Estimates from a network trained on simulations for real and hypothetical materials:

[ML-r2SCAN+rVV10 with HSE06 band edges] monolayer SnS on NiAl(110) (remark: this method failed a lab check): Schottky barrier Φn = 1.0 eV
[ML-r2SCAN+rVV10 with HSE06 band edges] film of rhombohedral NaInS2(10-11) on half-Heusler HoNiSb(110) (remark: 4f levels left out): VBO (film relative to the substrate) = -2.4 eV
[ML-hybrid DFT (HSE06)] BaCa2(PS4)2 in R-3: high-frequency dielectric constant = 4.5
[ML-r2SCAN+rVV10] rubidium americium bismuth selenide Rb3AmBi2Se6 in C2/m: effective mass of electrons = 10 mₑ
[ML-DFT (r2SCAN)] actinium cadmium indium sulfide AcCdInS4 in Imma, neutral cadmium vacancy (V_Cd), under cadmium-rich conditions: defect formation energy = 3.8 eV
[ML-r2SCAN+rVV10 with HSE06 band edges] film of cubic NbRuSb(100) on orthorhombic barium titanate (100), fit 2: VBO (film relative to the substrate) = 2.8 eV
[ML-r2SCAN with HSE06 band edges] ZrRuSi on a 3C-SiC(001) substrate (remark: this method failed a lab check): Schottky barrier Φn = 0.4 eV
[ML-DFT (r2SCAN)] NaNpTiO6 in P-31c: lattice contribution to the thermal conductivity at 300 K (directional average, single isotope per element, r2SCAN + BTE) = 3.0 W/mK
[ML-r2SCANh] Sc2TeO6 in P321: static relative permittivity = 14
[ML-DFT (r2SCAN)] copper manganese chromium sulfide CuMn3Cr8S16 in R3m: estimated Eg = 0.0 eV
[ML-r2SCAN+rVV10 with HSE06 band edges] film of cubic silver phosphate (100) on indium monoselenide (0001) [P63/mmc]: VBO (film relative to the substrate) = -0.1 eV
[ML-DFT (r2SCAN)] sodium silver cadmium sulfide NaAgCdS2 in P3m1, at 300 kelvin: κL (isotopically pure) = 0.8 W/mK
[ML-DFT (r2SCAN)] amorphous Fe52Co33P15 (remark: a learned potential made the glass): density = 7.6 g cm⁻³
[ML-r2SCANh] yttrium gallium oxide Y3GaO6 in Cmc21: static relative permittivity = 13
[ML-HSE06+SOC] In0.3125Ga0.6875As0.125Sb0.875/GaSb on GaSb(001) (remark: this method failed a lab check): VBO (first layer relative to the second layer) = 0.0 eV
[ML-DFT (r2SCAN)] Y5As4Se in Immm, (010) face: work function φ = 3.3 eV